Estimated by a model fitted to DFT

{"compound": "zinc-blende ZnTe", "system": "interstitial chlorine beside selenium on the tellurium site", "method": "surrogate HSE06", "binding energy of the pair in charge state +1 [eV]": 0.32}
{"compound": "4H-SiC", "system": "Pt on the C site paired with Sc on the Si site", "method": "surrogate HSE06", "energy gain upon Pt_C(-1) + Sc_Si(-1) → Pt_C–Sc_Si(-2) [eV]": 0.19}
{"compound": "sapphire (Al2O3)", "system": "Ag on the Al site next to a Fe_i interstitial", "method": "ML-predicted HSE06", "binding energy of the -1 complex [eV]": 1.34}
{"compound": "rutile TiO2", "space_group": "P42/mnm", "system": "Ga_Ti substitutional defect in the first coordination shell of Sr occupying one Ti site", "method": "ML-HSE06", "binding energy (attraction positive) for Ga_Ti(0) + Sr_Ti(0) → Ga_Ti–Sr_Ti(0) [eV]": 0.64}
{"compound": "wurtzite GaN", "space_group": "P63mc", "system": "manganese on the gallium site paired with a Re_Ga substitution", "method": "surrogate HSE06", "binding energy (positive if they attract) (Mn_Ga(0) + Re_Ga(+2) → Mn_Ga–Re_Ga(+2)) [eV]": 0.72}
{"compound": "diamond cubic Si", "system": "tellurium substituting for silicon next to interstitial iron", "method": "surrogate HSE06", "equilibrium binding energy at mid-gap [eV]": -0.02}
{"compound": "InGaZnO4", "space_group": "P2/m", "system": "complex of an Al_Ga substitution and a barium atom occupying a gallium site, an ordered alloy", "method": "estimated HSE06", "complex binding energy, Al_Ga(0) + Ba_Ga(0) → Al_Ga–Ba_Ga(0) [eV]": 0.21}
{"compound": "HfO2", "space_group": "Pca21", "system": "Be replacing a Hf atom paired with N replacing an O atom", "method": "ML-predicted HSE06", "binding energy for E_F pinned at the conduction band's bottom [eV]": -0.46}
{"compound": "HfZrO4", "space_group": "Pc", "system": "Y occupying one Hf site adjacent to As at a site normally held by O, an ordered alloy", "method": "ML-estimated HSE06", "defect-pair binding energy for As_O(+3) + Y_Hf(-1) → As_O–Y_Hf(+2) [eV]": 0.72}
{"compound": "zinc-blende GaAs", "system": "complex of niobium substituting for gallium and an iron atom at an interstitial site", "method": "ML-HSE06", "binding energy of the +2 complex [eV]": 0.04}
{"compound": "cubic BN", "system": "Sr on B's site next to Y on B's site", "method": "ML-estimated HSE06", "binding energy of the 0 complex [eV]": 0.96}
{"compound": "diamond-cubic Ge", "system": "Si_Ge-Cu_i complex", "method": "surrogate HSE06", "defect-pair binding energy for Si_Ge(0) + Cu_i(+1) → Si_Ge–Cu_i(+1) [eV]": 0.04}
{"compound": "monoclinic ZrO2", "system": "Lu_Zr substitution paired with a missing oxygen atom", "method": "ML-estimated HSE06", "binding energy (positive if they attract) (Lu_Zr(-1) + v_O(+1) → Lu_Zr–v_O(0)) [eV]": 0.4}
{"compound": "zinc-blende ZnSe", "system": "complex of a Ge_Zn substitution and a N_i interstitial", "method": "ML-HSE06", "binding energy (positive if they attract) (between neutral defects) [eV]": 1.17}
{"compound": "wurtzite ZnO", "space_group": "P63mc", "system": "interstitial K atom next to As on the Zn sublattice", "method": "ML-estimated HSE06", "binding energy at E_F = mid-gap [eV]": -0.56}
{"compound": "rhombohedral LaAlO3", "space_group": "R-3c", "system": "nearest-neighbour pair of the Be-on-La substitution and Mg on the La sublattice", "method": "ML-estimated HSE06", "complex binding energy with E_F at the valence band's top [eV]": 0.56}